# A fitted model's guesses for real and hypothetical materials (not first-principles results)

ML-r2SCAN meta-GGA gives GdSc7V4Ni4C2N14 (R-3m) a formation energy of -1.3 eV atom⁻¹.

ML-r²SCAN+rVV10 predicts that Li2AgVS4 (P-42m) has a formation energy of -1.0 eV atom⁻¹.

ML-r2SCAN meta-GGA gives ZrRhIrIn (F-43m) a formation energy of -0.8 eV atom⁻¹.

ML-r2SCAN meta-GGA gives NbPd7Pt4 (P-1) a formation energy of -0.3 eV atom⁻¹.

ML-DFT (PBEsol) predicts that CaBi (P4/mmm) has a formation energy of -0.8 eV atom⁻¹.

ML-r2SCAN meta-GGA predicts that Ti3Mn3Ir31W18S3 (P2/m) has a formation energy of -0.4 eV atom⁻¹.

ML-PBE0 predicts that LuAcO3 (P6_3/m) has a formation energy of -3.5 eV atom⁻¹.

ML-r²SCAN+U+rVV10 gives NH4CoCl3 (P1) a formation energy of -0.8 eV atom⁻¹.

ML-r2SCAN meta-GGA gives Ti5Mg4 (P6_3/mcm) a formation energy of 0.1 eV atom⁻¹.

ML-r2SCAN meta-GGA gives Ru2Rh5Pt5 (C2/m) a formation energy of 0.0 eV atom⁻¹.

ML-r²SCAN+D4 predicts that ZnB2Se4 (I-4) has a formation energy of -0.4 eV atom⁻¹.

ML-r2SCAN meta-GGA predicts that Ca2Y2ScGa3Co (P6_3/mmc) has a formation energy of -0.4 eV atom⁻¹.

ML-r²SCANh predicts that Sr3Sm4Bi2O12 (R3m) has a formation energy of -3.0 eV atom⁻¹.

ML-r2SCAN meta-GGA predicts that Ta8Ir (I4/mmm) has a formation energy of -0.2 eV atom⁻¹.

ML-r²SCAN+U gives LuW15O48 (P1) a formation energy of -2.2 eV atom⁻¹.

ML-DFT (PBEsol) gives As2TeSe6 (C2/m) a formation energy of 0.0 eV atom⁻¹.

ML-optB86b-vdW predicts that Sc3Si5 (P-62m) has a formation energy of -0.7 eV atom⁻¹.

ML-r²SCAN+rVV10 predicts that SnAlS2 (P3m1) has a formation energy of -0.8 eV atom⁻¹.

ML-r2SCAN meta-GGA gives Na2SiAg4Se4S (P2_1) a formation energy of -0.6 eV atom⁻¹.

ML-r2SCAN meta-GGA predicts that SrCa2YAg4 (R-3m) has a formation energy of -0.3 eV atom⁻¹.

ML-r²SCAN+rVV10 gives Sc2SCl2 (P-3m1) a formation energy of -2.3 eV atom⁻¹.

ML-r²SCAN+U predicts that Ni4MnO5 (R-3m) has a formation energy of -1.4 eV atom⁻¹.

ML-r2SCAN meta-GGA gives Pt9AgSb2 (P4/mmm) a formation energy of -0.2 eV atom⁻¹.

ML-r2SCAN meta-GGA predicts that La2Y2MgSc3O12 (P-1) has a formation energy of -3.6 eV atom⁻¹.